1. tetragonal Rb2MgAt4 (I4/mmm): ML-HSE06 estimated band gap 2.87 eV
2. tetragonal CsZrCu3Os2O10 (I4/m): ML-HSE06 estimated band gap 0.17 eV